TiGa8 in #139 by ML-r2SCAN meta-GGA → Debye temperature (Θ_D) 181 K
Sb2Br3Cl3 in #6 by ML-r²SCAN+rVV10 → crystal binding energy relative to isolated atoms 2.6 eV per atom
NaHf2TaFeSe4 in #11 by ML-r2SCAN meta-GGA → degree of spin polarisation at the Fermi energy -21 %
LiMgAl4Cr6O16 in #11 by ML-r2SCAN meta-GGA → elastic modulus 255 GPa
Ca3IrO5 in #51 by ML-r2SCAN meta-GGA → energy difference from the first conduction band to the next with the same spin 0.0 eV
Na3Fe(BO3)2 in #2 by ML-r²SCAN+U → predicted smallest direct gap 2.9 eV
Mg24Sc2Ga9Ru5C4 in #1 by ML-r2SCAN meta-GGA → elastic constant C12 45 GPa
Sr2La2O5 in #11 by ML-r²SCAN+U → elastic modulus 98 GPa
SrAu2Fe in #123 by ML-r2SCAN meta-GGA → reflectivity at 550 nm 54 %
TaNb4Er5 in #123 by ML-r2SCAN meta-GGA → Fermi-level density of states 1.1 per eV per atom
Ba2PdCu in #11 by ML-r2SCAN meta-GGA → minimum reflectance of the dip 39 %
Sc15MnCu2Ge12Pt4 in #120 by ML-r2SCAN meta-GGA → cohesive energy per atom with spin-orbit coupling (SOC) 5.0 eV per atom